Surrogate-model predictions

At the surrogate r2SCAN+rVV10 level, Ti₃AlC(100) (Pm3̄m) deposited on Ba₄As₂O(001) (I4/mmm) (remark: this method failed a lab check: work of separation) shows an interfacial work of separation of 1.22 J/m^2.
At the surrogate r2SCAN+rVV10 level, HfB₁₂(111) (Fm3̄m) deposited on YPt₂(111) (Fd3̄m) shows an interfacial work of separation of 5.08 J/m^2.
At the surrogate r2SCAN+rVV10 level, P-3m1 ZrTe2(0001) on Fm-3m Al(110) shows an interfacial work of separation of 0.59 J/m^2.
At the surrogate r2SCAN+rVV10 level, Cr₃C₂(001) (Pnma) deposited on NiB(110) (Cmcm) shows an interfacial work of separation of 4.28 J/m^2.
According to surrogate r2SCAN+rVV10, ZnGa₂O₄(100) (Fd3̄m) deposited on Sr₂Ta₂O₇(010) (Cmcm) has an interfacial work of separation of 0.91 J/m^2.
At the surrogate r2SCAN+rVV10 level, Pnma ZrPtGe(001) on C2/c Ta2O5(110) (remark: this method failed a lab check: work of separation) shows an interfacial work of separation of 1.53 J/m^2.
According to surrogate r2SCAN+rVV10, Fm-3m KH(100) on P63/mmc MoS2(0001) has an interfacial work of separation of 0.3 J/m^2.
According to surrogate r2SCAN+rVV10, PdGa(110) (P2₁3) deposited on SrTiO₃(110) (Pm3̄m) (remark: this method failed a lab check: work of separation) has an interfacial work of separation of 1.27 J/m^2.
According to surrogate r2SCAN+rVV10, BaF₂(111) (Fm3̄m) deposited on BeSe(100) (F4̄3m) has an interfacial work of separation of 0.89 J/m^2.
According to surrogate r2SCAN+rVV10, DyH₂(110) (Fm3̄m) deposited on Ta₂Se(001) (P4/nmm) has an interfacial work of separation of 0.86 J/m^2.
At the surrogate r2SCAN+rVV10 level, Ti₃Al(0001) (P6₃/mmc) deposited on Co₂MnSn(100) (Fm3̄m) shows an interfacial work of separation of 4.89 J/m^2.
According to surrogate r2SCAN+rVV10, a film of Bi(0001) on SnO₂(110) (remark: this method failed a lab check: a work of adhesion's change between two substrates) has an interfacial work of separation of 0.7 J/m^2.
At the surrogate r2SCAN+rVV10 level, YPt₃(100) (Pm3̄m) deposited on V(100) (Im3̄m) shows an interfacial work of separation of 6.53 J/m^2.
At the surrogate r2SCAN+rVV10 level, NdTe(100) (Fm3̄m) deposited on Ti₂GaC(0001) (P6₃/mmc) shows an interfacial work of separation of 2.23 J/m^2.
At the surrogate r2SCAN+rVV10 level, Ir(110) (Fm3̄m) deposited on Ru₇B₃(112̄0) (P6₃mc) shows an interfacial work of separation of 5.57 J/m^2.
At the surrogate r2SCAN+rVV10 level, P6/mmm LaGa2(0001) on P-3m1 MgI2(01-11) (remark: this method failed a lab check: work of separation) shows an interfacial work of separation of 1.01 J/m^2.